Surrogate-model predictions for known or invented materials (not first-principles results).

[ML-r²SCAN] amorphous Hf48Al38Co14 oxynitride with 58% N (remark: a learned potential made the glass): zero-frequency dielectric constant = 18.5
[ML-r²SCAN] a-B₀.₅₄K₀.₂₆Zn₀.₂O₁.₁₄ (remark: a learned potential made the glass): zero-frequency dielectric constant = 6.37
[ML-r²SCAN] a-Na₀.₄₂Si₀.₄₁K₀.₁₇O₁.₁₁₅ (remark: a learned potential made the glass): zero-frequency dielectric constant = 6.48
[ML-r²SCAN] a-La₀.₈₅Hf₀.₁₅O₁.₅₇₅ (remark: a learned potential made the glass): zero-frequency dielectric constant = 26.0
[ML-r²SCAN] a-Si₀.₈₈Al₀.₁₂OxNy (N/(N+O) = 0.38) (remark: a learned potential made the glass): zero-frequency dielectric constant = 6.01
[ML-r²SCAN] a-Ge₄₇S₄₂Te₁₁ (remark: a learned potential made the glass): zero-frequency dielectric constant = 19.0
[ML-r²SCAN] a-Si₀.₈₁Te₀.₁₉OxNy (N/(N+O) = 0.52) (remark: a learned potential made the glass): zero-frequency dielectric constant = 8.2
[ML-r²SCAN] a-Nb₀.₅₇Ti₀.₂₅Si₀.₁₈O₂.₂₈₅ (remark: a learned potential made the glass): zero-frequency dielectric constant = 18.9
[ML-r²SCAN] amorphous Sc68Zr21Ti11 oxide (remark: a learned potential made the glass): zero-frequency dielectric constant = 22.3
[ML-r²SCAN] a-Hf₀.₆₈Zr₀.₂₁Si₀.₁₁O₂ (remark: a learned potential made the glass): zero-frequency dielectric constant = 18.0
[ML-r²SCAN] a-Si₀.₇₂Na₀.₁₆Al₀.₁₂O₁.₇ (remark: a learned potential made the glass): zero-frequency dielectric constant = 4.89
[ML-r²SCAN] a-Al₀.₄₇Zr₀.₄₆Ti₀.₀₇O₁.₇₆₅ (remark: a learned potential made the glass): zero-frequency dielectric constant = 16.5